ML estimates for real and hypothetical materials (not calculations)

compound  symmetry  theory  estimated band gap [eV]
monoclinic Rb2Y4Cu4S9  C2/m, monoclinic  ML-HSE06  2.01
triclinic Y3SbS7  P-1, triclinic  ML-HSE06  1.45
monoclinic Ba3YMo2O9  Cm, monoclinic  ML-HSE06  1.12
monoclinic ordered Cs0.5K0.3Rb0.2CuSe  P21/m, monoclinic  ML-HSE06  2.51